Estimated by a model fitted to DFT

Crystal  Method  Remark  Work of separation [J/m^2]
PrMg2(111) deposited on ThN(111)  estimated r²SCAN+rVV10  -  2.45
Nb2AlC(0001) deposited on HfIr3(111)  estimated r²SCAN+rVV10  -  5.67
GaS(0001) deposited on BeO(0001)A  estimated r²SCAN+rVV10  -  0.3
Ta-terminated Ta2AlC(0001) covered by Os(0001)  estimated r²SCAN+rVV10  this method has passed no lab check, and failed one on pairs that react  6.06
V2Se9(110) deposited on InGaO3(11-20)  estimated r²SCAN+rVV10  -  0.42
P-3m1 Ge2Sb2Te5(0001) on Pnma AlO2H(100)  estimated r²SCAN+rVV10  -  0.23
HfSi(001) deposited on Nb2O5(111)  estimated r²SCAN+rVV10  this method failed a lab check: work of separation  1.76
Ta3B2(100) deposited on MoP(10-11)  estimated r²SCAN+rVV10  -  4.31
NbP(103) deposited on VS4(11-1)  estimated r²SCAN+rVV10  this method failed a lab check: work of separation  0.69
TiSi(210) covered by Ag(001)  estimated r²SCAN+rVV10  this method has passed no lab check, and failed one on pairs that react  2.12
KN3(001) deposited on GeS(100)  estimated r²SCAN+rVV10  -  0.22
Fm-3m Th(100) on P42/mnm Ti2N(111)  estimated r²SCAN+rVV10  -  2.77
HoMg(100) deposited on Ni3C(10-14)  estimated r²SCAN+rVV10  -  4.03
Cu(100) deposited on TaIrTe4(001)  estimated r²SCAN+rVV10  -  1.11
PtTe2(0001) deposited on Bi2Ru2O7(111)  estimated r²SCAN+rVV10  -  0.67
NdB6(111) deposited on V2AlC(0001)  estimated r²SCAN+rVV10  -  3.98
Pnma IrGe(011) on I4/mcm BaTe2(101)  estimated r²SCAN+rVV10  this method failed a lab check: work of separation  1.42
YAg(100) deposited on AlN(10-10)  estimated r²SCAN+rVV10  this method failed a lab check: work of separation  2.24
Bi2Ir2O7(100) deposited on ZnSiN2(010)  estimated r²SCAN+rVV10  this method failed a lab check: work of separation  2.07
Ti3AlC2(0001) deposited on TaC(100)  estimated r²SCAN+rVV10  -  3.75
YSb(100) deposited on ThRh3(110)  estimated r²SCAN+rVV10  -  2.93
diamond-type C(110) covered by Be(0001)  estimated r²SCAN+rVV10  this method failed its lab check  3.91
MoO2(100) covered by Sr(001)  estimated r²SCAN+rVV10  this method has passed no lab check, and failed one on pairs that react  1.96
YSe(100) deposited on Ca3SnO(110)  estimated r²SCAN+rVV10  this method failed a lab check: work of separation  0.54